Machine-learning estimates, not calculations

tungstenite (WS2) (P63/mmc), nearest-neighbor pair of Y at a W site and N substituting for S by estimated HSE06 -> binding energy of the complex formed via N_S(-1) + Y_W(-2) → N_S–Y_W(-3) -0.71 eV
sapphire (Al2O3), C on Al's site next to interstitial Na by estimated HSE06 -> charge-neutral pair binding energy 4.52 eV
Si, +1 state of vacancy-mediated Ru_Si (V_Si partner), diamond-cubic by ML-estimated HSE06 -> migration barrier 1.73 eV
4H-SiC, B substituting for Si next to a Be_i interstitial by ML-HSE06 (remark: shallow levels aren't counted) -> +1/-1 level, VBM-referenced 2.76 eV